Surrogate-model predictions

Calculations on tantalum disulfide (0001)/lithium (110) with ML-predicted r2SCAN+rVV10 yield a work of separation of 2.6 J/m².

With ML-predicted r2SCAN+rVV10, we obtain for Fm-3m NbN(100) on P-3m1 Mg3Sb2(01-11) (remark: this method failed a lab check: work of separation) a work of separation of 0.76 J/m².

With ML-predicted r2SCAN+rVV10, we obtain for iron palladium (001)/NbPd$_{3}$ (001) a work of separation of 5.39 J/m².

With ML-predicted r2SCAN+rVV10, we obtain for zirconium diboride (10$\bar{1}$1)/TiAlN$_{2}$ (001) [rock salt (100)] a work of separation of 2.93 J/m².

With ML-predicted r2SCAN+rVV10, we obtain for P-6m2 ZrTe(10-10) on C2/c BiO2(100) (remark: this method failed a lab check: work of separation) a work of separation of 0.31 J/m².

With ML-predicted r2SCAN+rVV10, we obtain for SrHg (111)/Pd$_{3}$Sn (111) a work of separation of 2.11 J/m².

Calculations on magnesium metagermanate (11$\bar{1}$)/magnesium bromide (0001) with ML-predicted r2SCAN+rVV10 yield a work of separation of 0.28 J/m².

Calculations on HgIn (10$\bar{1}$4)/strontium carbonate (001) with ML-predicted r2SCAN+rVV10 (remark: this method failed a lab check: work of separation) yield a work of separation of 0.48 J/m².

With ML-predicted r2SCAN+rVV10, we obtain for cadmium cyanamide (11$\bar{2}$0)/ruthenium diantimonide (110) a work of separation of 0.7 J/m².

Calculations on Pt$_{5}$Se$_{4}$ (001)/Ga$_{3}$PO$_{7}$ (11$\bar{2}$0) with ML-predicted r2SCAN+rVV10 (remark: this method failed a lab check: work of separation) yield a work of separation of 0.97 J/m².

With ML-predicted r2SCAN+rVV10, we obtain for the platinum (111)–tantalum(V) nitride (011) interface (remark: this method failed its lab check) a work of separation of 1.88 J/m².

Calculations on chromium aluminum carbide (10$\bar{1}$0)/trinickel diselenide (10$\bar{1}$1) with ML-predicted r2SCAN+rVV10 yield a work of separation of 1.49 J/m².

With ML-predicted r2SCAN+rVV10, we obtain for niobium (100)/silver thioarsenite (11$\bar{2}$0) (remark: this method failed a lab check: work of separation) a work of separation of 3.59 J/m².

Calculations on nickel diantimonide (110)/hexagonal molybdenum disulfide (0001) with ML-predicted r2SCAN+rVV10 (remark: this method failed a lab check: work of separation) yield a work of separation of 0.49 J/m².

Calculations on Zn(0001) on MoC(10−11) (tungsten carbide structure) with ML-predicted r2SCAN+rVV10 (remark: this method has passed no lab check, and failed one on pairs that react) yield a work of separation of 2.48 J/m².

With ML-predicted r2SCAN+rVV10, we obtain for strontium (10$\bar{1}$1)/copper (110) a work of separation of 1.99 J/m².

Calculations on VIr$_{3}$ (110)/copper indium sulfide (110) with ML-predicted r2SCAN+rVV10 (remark: this method failed a lab check: work of separation) yield a work of separation of 2.86 J/m².

Calculations on ZnO$_{2}$H$_{2}$ (010)/Ba$_{2}$PCl (0001) with ML-predicted r2SCAN+rVV10 yield a work of separation of 0.89 J/m².

With ML-predicted r2SCAN+rVV10, we obtain for Pm-3m LuMg(110) on Cmcm Y3Ge4(001) a work of separation of 2.24 J/m².

With ML-predicted r2SCAN+rVV10, we obtain for the tungsten (110)–titanium monosilicide (001) interface (remark: this method has passed no lab check, and failed one on pairs that react) a work of separation of 3.98 J/m².

With ML-predicted r2SCAN+rVV10, we obtain for Im-3m Na(110) on Fm-3m HfB12(100) a work of separation of 1.55 J/m².

With ML-predicted r2SCAN+rVV10, we obtain for tantalum (110)/La$_{2}$TiO$_{5}$ (100) (remark: this method failed a lab check: work of separation) a work of separation of 2.02 J/m².

Calculations on Fm-3m LiF(100) on Pa-3 MgSe2(100) with ML-predicted r2SCAN+rVV10 yield a work of separation of 0.29 J/m².

With ML-predicted r2SCAN+rVV10, we obtain for Pm-3m LaMg(100) on Im-3m Nb(100) a work of separation of 2.29 J/m².

Calculations on bismuth oxybromide (001)/CZTSe (100) with ML-predicted r2SCAN+rVV10 yield a work of separation of 0.26 J/m².

Calculations on zirconium dihydride (101)/nickel monosilicide (111) with ML-predicted r2SCAN+rVV10 yield a work of separation of 2.81 J/m².

With ML-predicted r2SCAN+rVV10, we obtain for P-3m1 CaMg2Sb2(0001) on Fm-3m Li2Se(111) a work of separation of 0.44 J/m².

With ML-predicted r2SCAN+rVV10, we obtain for copper germanide (001)/Y$_{3}$Ge$_{5}$ (010) a work of separation of 1.93 J/m².

Calculations on dimolybdenum nitride (001)/barium hydride chloride (101) with ML-predicted r2SCAN+rVV10 (remark: this method failed a lab check: work of separation) yield a work of separation of 1.15 J/m².

Calculations on Pt(111) on ZnWO4(010) (wolframite structure) with ML-predicted r2SCAN+rVV10 (remark: this method failed a lab check: a work of adhesion's change between two substrates) yield a work of separation of 0.82 J/m².

With ML-predicted r2SCAN+rVV10, we obtain for lutetium pyrosilicate (110)/boron phosphide (110) a work of separation of 0.78 J/m².

With ML-predicted r2SCAN+rVV10, we obtain for Fm-3m CoSi2(111) on Pm-3n Cr3Si(111) a work of separation of 5.04 J/m².